About these data: all values are estimated by a machine-learned model of the named method and are neither calculated nor measured. Some random noise has been added.

Going by estimated r2SCAN, the relaxed work of separation (impurity left on the energetically preferred surface) for an overlayer of Ru(0001) on Pd-ended delafossite-type PdCoO2(0001) with C impurities at 4.2e14 cm⁻² at the buried interface (remark: not checked against measurements) should be about 4.24 J/m².
The estimated HSE06 prediction for the binding energy (energy released when two neutral defects form a neutral pair) of Cl occupying one Te site immediately neighbouring Nb on the Zn sublattice in zinc-blende ZnTe is 0.9 eV.
Density functional theory with estimated r2SCAN puts the segregation energy (best interface site versus semiconductor bulk, negative values favour pile-up) for the VH2 (relaxed from COD 1538936)/Si(001) heterointerface hosting a single Mn interstitial (remark: an idealized interface) at -2.9 eV.
Note on the nearest-neighbour pair of one Na atom in an interstitial position and interstitial Ni in SiGe (remark: all defects neutral): defect-defect binding energy with estimated HSE06 is about 1.2 eV.
The predicted work of separation after relaxation for a layer of Ta(110) on a substrate of In2O3(110) (bixbyite structure) with H at 1.11 monolayer coverage sandwiched between them (remark: not checked against measurements), using estimated r2SCAN, is about 1.4 J/m².
Estimated relaxed film-substrate work of separation for the Au(111)/Ti-ended TiB2(0001) (aluminium diboride structure) interface with 7.2e14 Mg atoms per square centimetre (remark: not checked against measurements) (estimated r2SCAN): about 2.86 J/m².
As for C-ended tungsten carbide-type WC(0001) covered first with 0.38 ML of F and then with Os(0001) (remark: not checked against measurements), the separation energy per unit area (after relaxation, impurity kept on the side that minimizes the energy) with estimated r2SCAN comes out at about 0.40 J/m².
For the 1NN complex of the Ni_Si substitutional defect with substitutional Re on the Ge site in SiGe (F-43m), the estimated HSE06 binding energy (energy released when two neutral defects form a neutral pair) is about 0.40 eV.
Evaluating the interface segregation energy (lowest-energy interface site minus semiconductor bulk site) for the Al interstitial at the interface of Si(111) with an overlayer of BaGe (remark: an idealized interface) with estimated r2SCAN gives -1.34 eV.
Our estimated r2SCAN estimate of the segregation energy (negative when the best interface site is more stable than a site inside the semiconductor) for the vanadium interstitial at the boundary between Si(110) and a film of PtAl2 (relaxed from COD 9009032) (remark: an idealized interface) is -2.6 eV.
This section concerns an interstitial B atom at the boundary between SiGe(110) and a film of IrSi (remark: an idealized interface), whose segregation energy (best interface site versus semiconductor bulk, negative values favour pile-up) in estimated r2SCAN is about -2.9 eV.
